Rough figures, taken from calculations and perturbed at random

According to approximate hybrid DFT (HSE06), interstitial O next to interstitial O in InGaZnO4 [P2/m] (an ordered alloy) (remark: O_i–O_i(-4) may not be converged; at or just beyond a band edge in HSE06) has an E(4-/2-) - E_VBM of 2.37 eV. At the approximate hybrid DFT (HSE06) level, N_P in GaP (remark: at or just beyond a band edge in HSE06) shows an E(-/0) - E_VBM of 2.37 eV. At the approximate hybrid DFT (HSE06) level, the C_Ga–Sc_Ga complex in GaN shows an E(0/+) - E_VBM of 3.14 eV. At the approximate hybrid DFT (HSE06) level, Si on the C site adjacent to vanadium substituting for Si in 4H-SiC shows an E(2+/3+) - E_VBM of 0.26 eV. According to approximate hybrid DFT (HSE06), Hf on Al's site next to La on Al's site in alpha-Al2O3 [R-3c] has an E(0/+) - E_VBM of 6.49 eV. According to approximate hybrid DFT (HSE06), the Mg_C–H_i complex in cubic diamond (C) has an E(0/+) - E_VBM of 0.99 eV. At the approximate hybrid DFT (HSE06) level, Al on Hf's site next to Zr on Hf's site in monoclinic HfO2 [P21/c] shows an E(-/0) - E_VBM of 0.74 eV. According to approximate hybrid DFT (HSE06), the Al_Y–Si_Y complex in cubic Y2O3 (remark: the host may rearrange around Al_Y–Si_Y(+3)) has an E(2+/3+) - E_VBM of 0.51 eV. At the approximate hybrid DFT (HSE06) level, the Al_Si–F_O complex in sinoite (Si2N2O) shows an E(2-/0) - E_VBM of 4.72 eV. According to approximate hybrid DFT (HSE06), the In_Si–N_Si complex in Si (remark: at or just beyond a band edge in HSE06) has an E(-/0) - E_VBM of 0.76 eV. According to approximate hybrid DFT (HSE06), C on As's site next to a vacancy of As in cubic BAs [F-43m] (remark: C_As–v_As(-1) can rearrange into a lower defect; C_As–v_As(-2) can rearrange into a lower defect; at or just beyond a band edge in HSE06) has an E(2-/-) - E_VBM of 1.32 eV. At the approximate hybrid DFT (HSE06) level, the B_Al–S_N complex in AlN shows an E(-/+) - E_VBM of 5.38 eV.